Output of a DFT surrogate for possibly hypothetical materials

Calculations on Ag16Ga7Al8VS32 (I-4) with ML-r2SCAN yield a predicted direct band gap of 0.9 eV.

With ML-r2SCAN+rVV10, we obtain for LaRbTe (P4/nmm) an elastic constant C66 of 21 GPa.